Ta<sub>0.89</sub>V<sub>0.11</sub>C sample notes — ML-estimated Vickers hardness H_V should be 33.4 GPa.